Estimates, from a fitted model

# ML-estimated E_g [eV]; ML-estimated highest zone-center phonon frequency [cm⁻¹]; ML-estimated atomic volume Ω [Å^3]; ML-estimated modulus of compression [GPa]
Bi₂Se₂.₁S₀.₉ 0.40, 210, 27.6, 43.4
RbCe0.97La0.03Se2 2.3, 180, 33.1, 34.5
AgBr₀.₂₅I₀.₇₅ (Fm3̄m) 2.3, 120, 30.4, 27.6
Bi₂Se₁.₃₃Te₁.₆₇ 0.23, 150, 31.4, 40.2
BaCo₀.₇Ni₀.₃F₄ 4.0, 530, 14.72, 57
GdNaSe₂ (R3̄m) 3.0, 190, 26.1, 39.8
DyCr₀.₈Ce₀.₂Se₃ 0.69, 260, 22.3, 78
NaAgO₄ 2.0, 880, 13.23, 33.4